Predictions of a model fitted to DFT for materials that may not exist (not first-principles results):

Within ML-DFT-r2SCAN, the ZnSe(001)–MgEr interface is found to have an interfacial energy of -1.92 J m-2.
YNi on diamond(001) was studied in ML-DFT-r2SCAN, where its interfacial energy equals 2.87 J m-2.
Fe3Si on AlGaN2(10-10) was studied in ML-DFT-r2SCAN, where its interfacial energy equals 2.78 J m-2.
Within ML-DFT-r2SCAN, the AlGaN2(0001)–YIn interface is found to have an interfacial energy of 0.28 J m-2.
Within ML-DFT-r2SCAN, the AlGaAs2(110)–ScNi2Ga interface is found to have an interfacial energy of 0.24 J m-2.
Within ML-DFT-r2SCAN, the 6H-SiC(000-1)–ScB2 interface is found to have an interfacial energy of 0.82 J m-2.
Within ML-DFT-r2SCAN, Pd on F-terminated diamond(001) is found to have an interfacial energy of -2.64 J m-2.
Within ML-DFT-r2SCAN, the InP(100)–Ti3Pt5 interface is found to have an interfacial energy of 0.72 J m-2.
Within ML-DFT-r2SCAN, the Si(100)–AuCu3 interface is found to have an interfacial energy of 0.76 J m-2.
the 3C-SiC(100)–BaGe interface was studied in ML-DFT-r2SCAN, where its interfacial energy equals 1.66 J m-2.
Within ML-DFT-r2SCAN, LuB2 on 4H-SiC(000-1) is found to have an interfacial energy of 1.18 J m-2.
Within ML-DFT-r2SCAN, the AlGaN2(000-1)–AuCu interface is found to have an interfacial energy of 1.85 J m-2.